Estimates, from a fitted model

Students should remember that ScVGe has an ML-estimated total thermal conductivity of 12.0 W/(m K).
Students should remember that KBr₀.₉Cl₀.₁ has an ML-estimated total thermal conductivity of 4.28 W/(m K).
Students should remember that Co0.02Ni20.98B6Sb2 has an ML-estimated total thermal conductivity of 17.7 W/(m K).
Students should remember that Cs2GaAs2 has an ML-estimated total thermal conductivity of 0.76 W/(m K).
Students should remember that Ag₀.₉K₀.₁GaTe₂ has an ML-estimated total thermal conductivity of 0.241 W/(m K).